Rough figures, taken from calculations and perturbed at random.

In approximate DFT-HSE06, the valence band step from GaN to Al<sub>0.25</sub>Ga<sub>0.75</sub>N associated with the junction between the Al<sub>0.25</sub>Ga<sub>0.75</sub>N layer and the underlying (0001)-oriented GaN is about -0.11 eV.
The value we adopt for the approximate DFT-HSE06 valence band step from Ge to GaAs of the interface between the GaAs film and the Ge(110) substrate is -0.40 eV.
Property: valence band step from Si<sub>0.75</sub>Ge<sub>0.25</sub> to Si; system: the interface of Si on Si0.75Ge0.25(001) (remark: the alloy is an ordered stand-in); approximate DFT-r2SCAN value: about -0.28 eV.
[approximate DFT-r2SCAN] The valence band step from GaAs to Al<sub>0.25</sub>Ga<sub>0.75</sub>As for the interface of Al0.25Ga0.75As on GaAs(001) is about -0.07 eV.
The valence band step from Si to GaP obtained with approximate DFT-HSE06 for the interface between the GaP film and the Si(001) substrate is about -0.8 eV.
Note that the approximate DFT-HSE06 valence band step from GaAs to AlAs for the junction between the AlAs layer and the underlying (001)-oriented GaAs is about -0.47 eV.
Applied to the interface of Si0.75Ge0.25 on Si(001) (remark: the alloy is an ordered stand-in), approximate DFT-r2SCAN gives the valence band step from Si to Si<sub>0.75</sub>Ge<sub>0.25</sub> as 0.1 eV.
The entry for the junction formed by a layer of Ge on (110)-oriented Si records the approximate DFT-r2SCAN valence band step from Si to Ge as 1.0 eV.
The approximate DFT-HSE06 functional places the valence band step from In<sub>0.5</sub>Ga<sub>0.5</sub>As to In<sub>0.5</sub>Al<sub>0.5</sub>As for the junction between the In<sub>0.5</sub>Al<sub>0.5</sub>As layer and the underlying (001)-oriented In<sub>0.5</sub>Ga<sub>0.5</sub>As at about -0.12 eV.
We consider the interface of In0.5Al0.5As on In0.5Ga0.5As(001), for which the approximate DFT-HSE06 valence band step from In<sub>0.5</sub>Ga<sub>0.5</sub>As to In<sub>0.5</sub>Al<sub>0.5</sub>As is about -0.02 eV.
The value we adopt for the approximate DFT-HSE06 valence band step from Ge to GaAs of the interface of GaAs on Ge(110) is -0.4 eV.
System: the interface between the Si<sub>0.5</sub>Ge<sub>0.5</sub> film and the Ge(001) substrate (remark: the alloy is an ordered stand-in); functional: approximate DFT-r2SCAN; valence band step from Ge to Si<sub>0.5</sub>Ge<sub>0.5</sub>: about -0.28 eV.
Property: valence band step from Si to Ge; system: the junction formed by a layer of Ge on (111)-oriented Si; approximate DFT-r2SCAN value: 0.77 eV.
For reference, the approximate DFT-HSE06 valence band step from InP to In<sub>0.5</sub>Ga<sub>0.5</sub>As for the junction between the In<sub>0.5</sub>Ga<sub>0.5</sub>As layer and the underlying (001)-oriented InP is about 0.37 eV.
Approximate DFT-r2SCAN puts the valence band step from GaAs to In<sub>0.25</sub>Ga<sub>0.75</sub>As for the interface of In0.25Ga0.75As on GaAs(001) at about 0.1 eV.
